Learned estimates of DFT results for real and hypothetical materials (not first-principles results).

## ZrGe2/N-terminated diamond(100)
ML-r2SCAN results
specific interfacial energy: 1.82 J m-2

## PdBi2/AlP(110)
ML-r2SCAN results
specific interfacial energy: 0.93 J m-2